# Values estimated by a neural network for known or invented materials (not first-principles results)

C14H6Dy2K2O18 (space group P-1) by ML-r2SCAN+rVV10 -> shear modulus 17 GPa